formula & symmetry & theory & electrical resistivity at 300 K [μΩ-cm] \\
\hline
Ni2GeO & Cmmm & ML-DFT-r2SCAN & 26.3 \\
zirconium zinc carbide Zr2ZnC & P63/mmc, no. 194 & ML-DFT-PBEsol & 49 \\
copper niobium oxide CuNb2O5 & Cmcm, no. 63 & ML-DFT-r2SCAN & 103 \\
Bi3Po4 & P63/m & ML-DFT-PBEsol & 104 \\
SiGa3 & P63/mmc, no. 194 & ML-DFT-r2SCAN & 8.8 \\
calcium beryllium silicide Ca4Be5Si2 & P-3m1, no. 164 & ML-DFT-r2SCAN & 32.9 \\
Ti2Ge3Si & Pmma & ML-DFT-r2SCAN & 23.4 \\
Sr6Ti3InCu3Ir6 & Cmmm & ML-DFT-r2SCAN & 47 \\
FeNi2Rh & P6322 & ML-PBEsol with spin–orbit coupling & 6.3 \\
CaNi6B4 & P-6m2 & ML-DFT-r2SCAN & 24.3 \\
barium calcium gallium nitride Ba2CaGa2N2 & P21/m, no. 11 & ML-DFT-PBEsol & 62 \\
cobalt copper nickel selenide CoCu4NiSe8 & P-3m1, no. 164 & ML-PBEsol with spin–orbit coupling & 61 \\
PmMg2Ge2 & P-3m1 & ML-DFT-r2SCAN & 29.8 \\
yttrium zinc oxide Y5ZnO4 & I4/m, no. 87 & ML-DFT-r2SCAN & 54 \\
Ca3Zn2Fe3Ni4Ag & Pbam, no. 55 & ML-DFT-r2SCAN & 27.8 \\
Zr6Cu3Sb3P2 & P4/mmm, no. 123 & ML-DFT-r2SCAN & 56 \\